triclinic GaCuBiBaO5(10-1) in P1, no. 1 / ML-r2SCAN / γ_surf 0.74 J m⁻²
CuAl2O4 in P6322 / ML-r2SCAN (remark: without LO-TO splitting) / top zone-centre optical mode 806 cm⁻¹
monoclinic CdBa2Te4 in Pc, no. 7 / ML-r2SCAN+rVV10 / formation energy per atom -1.34 eV/atom
hexagonal MoC(10-11)/cubic C(110), fit 3 / ML-r2SCAN+rVV10 with HSE06 band edges (remark: this method failed a lab check) / n-type Schottky barrier 4.30 eV
Nb0.67Ba0.17Si0.16Ox glass / ML-r2SCAN+rVV10 (remark: a learned potential made the glass) / E 59 GPa
I41md NbAs(001) on P63/mmc BaNiO3(10-10) / ML-r2SCAN+rVV10 with HSE06 band edges (remark: this method failed a lab check) / n-type Schottky barrier 0.47 eV
rhombohedral IrScH6 in R-3m, no. 166 / ML-HSE06 / predicted electronic band gap 1.88 eV
orthorhombic NaAs in P2_12_12_1, no. 19, neutral vacant Na site, under sodium-rich conditions / ML-r2SCAN / E_form 1.58 eV
InSnWOx glass (In:Sn:W = 76:12:12) / ML-r2SCAN+rVV10 (remark: a learned potential made the glass) / mass density 6.93 g/cm³
cubic LaNa3As2 in Ia-3, no. 206 / ML-r2SCAN / compression modulus 31.6 GPa
orthorhombic Ga9Ag2Ca3(010) in Pmmn, no. 59 / ML-r2SCAN / γ_surf 0.89 J m⁻²
Mg2BeSe3 in Cc, (31-1) surface / ML-r2SCAN / valence band maximum below the vacuum level 6.37 eV
La4Zr3O12 in P1, Rh on Zr's site / ML-DD-RSH-CAM (remark: further charges may be stable) / (0/-) CTL above the VBM 2.80 eV
CrMo2O9 in C2/m, at 300 K / ML-r2SCAN+rVV10 / κ_L (isotopically pure) 3.06 W m-1 K-1
perovskite YScO3(110)/cubic K2SiF6(111) / ML-r2SCAN+rVV10 (remark: this method failed a lab check) / work of separation 0.57 J m⁻²
interface of Ge0.875Sn0.125 with GaAs0.9375P0.0625, strained to AlP (001) / ML-HSE06 + spin-orbit coupling (remark: this method failed a lab check) / valence band step from GaAs0.9375P0.0625 to Ge0.875Sn0.125 0.94 eV